Approximate values from a learned model for possibly hypothetical materials (not first-principles results)

We ran ML-r2SCAN+rVV10 with HSE06 band edges on single-layer PtTe₂ on a PdBi₂ electrode (remark: this method failed a lab check) and found that its n-type SBH is 0.5 eV.

When single-layer TiS₃ on a graphite electrode is calculated with ML-r2SCAN+rVV10 with HSE06 band edges (remark: this method failed a lab check), the n-type SBH is 0.3 eV.